{"compound": "La2Zr2Sn4Pd4Pt3", "space_group": "P-62m", "method": "ML-DFT (r2SCAN)", "imaginary part of the dielectric constant due to interband transitions at 1 eV": 23.6}
{"compound": "Y3RhIn5", "space_group": "Im-3m", "method": "ML-DFT (r2SCAN)", "imaginary part of the dielectric constant due to interband transitions at 1 eV": 30.6}
{"compound": "Ca5YSi2Pd", "space_group": "Pban, no. 50", "method": "ML-DFT (r2SCAN)", "imaginary part of the dielectric constant due to interband transitions at 1 eV": 19.8}
{"compound": "ScYP2", "space_group": "R-3m, no. 166", "method": "ML-DFT (r2SCAN)", "imaginary part of the dielectric constant due to interband transitions at 1 eV": 5.8}
{"compound": "Zn3Rh2Ti4", "space_group": "C2/m, no. 12", "method": "ML-DFT (r2SCAN)", "imaginary part of the dielectric constant due to interband transitions at 1 eV": 39.8}
{"compound": "Sn2Zn3Y2", "space_group": "P-1, no. 2", "method": "ML-DFT (r2SCAN)", "imaginary part of the dielectric constant due to interband transitions at 1 eV": 29.0}
{"compound": "Cu4ScY2Si4", "space_group": "Immm, no. 71", "method": "ML-DFT (r2SCAN)", "imaginary part of the dielectric constant due to interband transitions at 1 eV": 17.8}
{"compound": "Os2Zn5", "space_group": "C2/c", "method": "ML-DFT (r2SCAN)", "imaginary part of the dielectric constant due to interband transitions at 1 eV": 30.5}